| compound | symmetry | theory | phonon-limited resistivity at 300 K [μΩ cm] |
|---|---|---|---|
| Ge₃O | P6₃22, hexagonal | ML-r2SCAN | 41.0 |
| BSeTa | R3̄m, rhombohedral | ML-PBEsol | 33.7 |
| Mg2Sc3Ga5 | I422 | ML-r2SCAN | 37.1 |
| La₄N₅Zr | I4, tetragonal | ML-PBEsol | 49 |